| formula | space group | case | functional | remark | result |
|---|---|---|---|---|---|
| Mn-doped Co at 450 K | - | - | ML-DFT (r2SCAN) | - | intergranular segregation free energy -0.26 eV |
| BaSiN2 | Cmce | Fe_Si defect | ML-hybrid DFT (HSE06) | further charges may be stable | ε(0/1−) − Ev 1.05 eV |
| Bi0.59B0.41O1.5 glass | - | - | ML-r²SCAN with HSE06's shift | a learned potential made the glass; this method failed a lab check | predicted Tauc-plot optical bandgap 3.69 eV |
| a-SiO2/BO_x/a-HfO2 (3.6×10¹⁴ B atoms/cm² in the interlayer) | - | - | ML-DFT (r2SCAN) | a learned potential made the glass; this method failed a lab check; the HfO2 is largely crystalline | ΔVth -0.140 V |
| K4LiV5O15 (potassium lithium vanadium oxide) | Pm | - | ML-r²SCANh | - | high-frequency dielectric constant ε∞ 3.10 |
| Sn5W3O19 | C2 | - | ML-DFT (r2SCAN) | - | shear modulus μ 72 GPa |
| junction between PbTi0.5Sn0.5O3 and SrSnO3 (substrate: KTaO3(001)) | - | - | an ML model of a dielectric-dependent hybrid + spin-orbit coupling | this method failed a lab check | valence-band edge of PbSn0.5Ti0.5O3 above that of SrSnO3 1.48 eV |
| HfSb/amorphous Al2O3 | - | - | ML-DFT (r2SCAN) | a learned potential made the glass | work of adhesion Wad for rigid separation 0.97 J/m^2 |
| molybdenum | Pm-3n | isolated Y solute atom | ML-DFT (r2SCAN) | - | enthalpy of solution from the pure element 1.93 eV |
| Be3CrW2N6 (beryllium chromium tungsten nitride) | Cm | - | ML-DFT (r2SCAN) | - | shear modulus μ 185 GPa |
| FrTiBe2Cu3O6 | Pna2_1 | - | ML-r²SCAN, quasi-harmonic to first order | - | direction-averaged linear expansion coefficient αL(300 K) computed with the r2SCAN functional 10.1 ×10⁻⁶ K⁻¹ |
| Al-Mg-In compound Al3Mg2In4 | I-43m | - | ML-DFT (r2SCAN) | - | shear modulus μ 11.1 GPa |
| Sr2RhTaO6 (strontium rhodium tantalum oxide) | I4/m | W_Ta defect | ML-r²SCAN with HSE06 band edges | further charges may be stable | ε(1+/0) − Ev 2.31 eV |
| amorphous Sm0.9Ta0.1O1.6/1L-MoSe2 | - | - | ML-r²SCAN with hybrid band edges | a learned potential made the glass; this method failed a lab check; 4f levels left out | conduction-band edge of Sm0.9Ta0.1O1.6 above that of MoSe2 2.91 eV |
| Ag2ZnSiSeIn3 | Cm | - | ML-DFT (r2SCAN) | - | enthalpy of formation -0.08 eV atom⁻¹ |
| Tl2InBiO6 | Fm-3m | - | ML-r²SCANh | - | total (electronic + ionic) dielectric constant 50.8 |
| Ba3Pb3O6(BO3)2 | P-62m | neutral O vacancy, O-rich | ML-DFT (r2SCAN) | - | formation energy 1.45 eV |
| TiTe2/1L-SnS contact | - | - | ML-r²SCAN+rVV10 with HSE06 band edges | this method failed a lab check | electron barrier height 1.72 eV |
| Rb3NaLi6Co2O8 | P2_1/c | - | ML-r²SCAN+U and HSE06 | - | high-frequency dielectric constant ε∞ 3.12 |
| Co-Ni-Ir compound CoNi3Ir2 | Fddd | - | ML-DFT (r2SCAN) | - | enthalpy of formation 0.04 eV atom⁻¹ |
| ErSb on BeTe(110) | - | - | ML-DFT (r2SCAN) | - | interface energy E_int -0.04 J/m^2 |
| CrSnSbO6 | P4_2nm | V_O^{×} defect, at the O-rich extreme | ML-r²SCAN+U | - | formation energy 4.31 eV |
| C19H13ClO | Pc | Pb_C defect | ML-hybrid DFT (HSE06) | further charges may be stable | ε(1+/0) − Ev 0.78 eV |
| W3Os/amorphous HfSiO4, with 2 O/nm² at the interface | - | - | ML-DFT (r2SCAN) | a learned potential made the glass | work of adhesion Wad for rigid separation 1.72 J/m^2 |